Estimates for ideal, clean interfaces

{"formula": "orthorhombic BaPd (010)/body-centered tetragonal indium (001)", "xc": "surrogate r²SCAN+rVV10", "ideal work of separation (W_sep) [J m⁻²]": 1.26}
{"formula": "hexagonal BaAg₅ (0001)/α-V₂C (110)", "xc": "surrogate r²SCAN+rVV10", "ideal work of separation (W_sep) [J m⁻²]": 2.79}
{"formula": "cubic Mo₃Ge (111)/trigonal titanium ditelluride (0001)", "xc": "surrogate r²SCAN+rVV10", "ideal work of separation (W_sep) [J m⁻²]": 1.73}
{"formula": "CrB-type nickel monoboride (010)/rhombohedral uranyl fluoride (0001)", "xc": "surrogate r²SCAN+rVV10", "remark": "this method failed a lab check: work of separation", "ideal work of separation (W_sep) [J m⁻²]": 0.48}
{"formula": "hexagonal hafnium diboride (0001)/fluorite-type mercuric fluoride (110)", "xc": "surrogate r²SCAN+rVV10", "remark": "this method failed a lab check: work of separation", "ideal work of separation (W_sep) [J m⁻²]": 5.49}
{"formula": "tetragonal BaNb₄O₆ (100)/cubic YPt₃ (100)", "xc": "surrogate r²SCAN+rVV10", "ideal work of separation (W_sep) [J m⁻²]": 4.06}
{"formula": "Pnma PtSi(101) on P6/mmm ScB2(0001)", "xc": "surrogate r²SCAN+rVV10", "ideal work of separation (W_sep) [J m⁻²]": 3.92}
{"formula": "C15 HfMo₂ (110)/trigonal silica (101̄0)", "xc": "surrogate r²SCAN+rVV10", "remark": "this method failed a lab check: work of separation", "ideal work of separation (W_sep) [J m⁻²]": 3.5}
{"formula": "P63/mmc Ta2AlC(0001) on F-43m BN(111)B", "xc": "surrogate r²SCAN+rVV10", "remark": "this method failed a lab check: work of separation", "ideal work of separation (W_sep) [J m⁻²]": 3.43}
{"formula": "P63/mmc La(0001) on Pm-3n V3Si(111)", "xc": "surrogate r²SCAN+rVV10", "ideal work of separation (W_sep) [J m⁻²]": 2.94}
{"formula": "D0a TaNi₃ (100)/bcc vanadium (100)", "xc": "surrogate r²SCAN+rVV10", "ideal work of separation (W_sep) [J m⁻²]": 4.37}
{"formula": "antifluorite sodium oxide (110)/fluorite calcium fluoride (110)", "xc": "surrogate r²SCAN+rVV10", "ideal work of separation (W_sep) [J m⁻²]": 1.55}